At the ML-r2SCAN level, MoTiEu<sub>2</sub>O<sub>8</sub> in I-4 shows an estimated least direct gap of 0.43 eV.

At the ML-r2SCAN level, Li<sub>7</sub>N<sub>2</sub>Br in Cmmm shows an estimated least direct gap of 2.16 eV.